Machine-learning estimates, not calculations

When Pm-3m TiRu(110) on Pnnm PtGe2(110) is calculated with surrogate r2SCAN+rVV10, the work of separation is 3.46 J/m². When Pm-3m PdCu3 (110)/F-43m CuI (110) is calculated with surrogate r2SCAN+rVV10 (remark: this method failed a lab check: work of separation), the work of separation is 1.38 J/m². We ran surrogate r2SCAN+rVV10 on Im-3m Ta (110)/P4/mmm Ba2Nb5O9 (001) and found that its work of separation is 2.37 J/m². When Fm-3m SnF3 (100)/I-42d CdSiAs2 (101) is calculated with surrogate r2SCAN+rVV10, the work of separation is 0.47 J/m². When Pm-3m CsCl (110)/P-3m1 Ba3MgNb2O9 (11-20) is calculated with surrogate r2SCAN+rVV10, the work of separation is 0.75 J/m². We ran surrogate r2SCAN+rVV10 on P213 PdGa (110)/Fm-3m Ca (110) and found that its work of separation is 2.51 J/m². We ran surrogate r2SCAN+rVV10 on Fd-3m C (111)/Fm-3m PbS (100) and found that its work of separation is 2.04 J/m². We ran surrogate r2SCAN+rVV10 on Ba(110) on LiAlO2(100) (γ-LiAlO2 structure) (remark: this method failed a lab check: a work of adhesion's change between two substrates) and found that its work of separation is 0.35 J/m². We ran surrogate r2SCAN+rVV10 on P63/mmc MnTe (0001)/F-43m AlAs (111)B and found that its work of separation is 0.77 J/m². When Fm-3m Pt (111)/P63/mmc Zr2InN (0001) is calculated with surrogate r2SCAN+rVV10, the work of separation is 5.97 J/m². When P-3m1 Sc2C(0001) on P4/mbm Mo3B2(201) is calculated with surrogate r2SCAN+rVV10, the work of separation is 3.66 J/m². When P21/m PbTi3O7(100) on R-3m Ba2NF(0001) is calculated with surrogate r2SCAN+rVV10, the work of separation is 0.86 J/m². We ran surrogate r2SCAN+rVV10 on Fm-3m MnS(100) on Ibam Ba2ZnSb2(010) and found that its work of separation is 0.72 J/m². When P4/mbm Hf3Si2(100) on P4/mmm MnPt(110) is calculated with surrogate r2SCAN+rVV10, the work of separation is 3.78 J/m². We ran surrogate r2SCAN+rVV10 on B-terminated rhombohedral MoB2-structured MoB2 (0001) with an Al (001) overlayer (remark: this method has passed no lab check, and failed one on pairs that react) and found that its work of separation is 2.69 J/m². When R-3m Sr2NI (10-14)/I-42d CuBSe2 (110) is calculated with surrogate r2SCAN+rVV10, the work of separation is 0.49 J/m². When P3121 GeO2(10-11) on Fm-3m SrCl2(111) is calculated with surrogate r2SCAN+rVV10, the work of separation is 0.75 J/m². When Fm-3m Au (110)/C2/c GdNbO4 (010) is calculated with surrogate r2SCAN+rVV10 (remark: this method failed a lab check: work of separation), the work of separation is 0.63 J/m². When TiN(001) on Nb-ended NbB2(0001) (aluminium diboride structure) is calculated with surrogate r2SCAN+rVV10 (remark: this method has passed no lab check, and failed one on pairs that react), the work of separation is 3 J/m². When P63/mmc Mg (10-10)/P63mc CdS (10-10) is calculated with surrogate r2SCAN+rVV10 (remark: this method failed a lab check: work of separation), the work of separation is 0.89 J/m². We ran surrogate r2SCAN+rVV10 on I-42d CuInS2(110) on P21/m TiS3(10-1) and found that its work of separation is 0.35 J/m². We ran surrogate r2SCAN+rVV10 on Cmcm SrSn (010)/P42/mnm MoO2 (100) and found that its work of separation is 1.58 J/m². We ran surrogate r2SCAN+rVV10 on Im-3m Nb (100)/I41/amd WB (001) and found that its work of separation is 4.72 J/m². When P6222 NbSi2(10-10) on Fddd Sc2Se3(001) is calculated with surrogate r2SCAN+rVV10 (remark: this method failed a lab check: work of separation), the work of separation is 1.47 J/m². When P-3m1 TiTe2(0001) on Pnma Pt2Ge3(001) is calculated with surrogate r2SCAN+rVV10, the work of separation is 0.71 J/m². When Fd-3m ZrW2 (111)/Fm-3m LaMg3 (111) is calculated with surrogate r2SCAN+rVV10, the work of separation is 3.85 J/m². When Pm-3m FeRh (110)/P-6m2 MoC (10-10) is calculated with surrogate r2SCAN+rVV10, the work of separation is 4.49 J/m². We ran surrogate r2SCAN+rVV10 on CuAu(101) on B-ended W2B(001) (CuAl2 structure) (remark: this method has passed no lab check, and failed one on pairs that react) and found that its work of separation is 3.07 J/m². When R32 Ni3S2 (01-12)/Fm-3m LiBr (100) is calculated with surrogate r2SCAN+rVV10 (remark: this method failed a lab check: work of separation), the work of separation is 0.56 J/m². We ran surrogate r2SCAN+rVV10 on P63/mcm Ti5Si3(0001) on P63/mmc BaAgP(0001) (remark: this method failed a lab check: work of separation) and found that its work of separation is 1.72 J/m². When P6/mmm BaAg5 (0001)/Fm-3m NiSi2 (111) is calculated with surrogate r2SCAN+rVV10, the work of separation is 1.89 J/m². We ran surrogate r2SCAN+rVV10 on rutile-structured SnO2 (101) with an Al3Sc (111) overlayer (remark: this method failed a lab check: a work of adhesion's change between two substrates) and found that its work of separation is 3.71 J/m².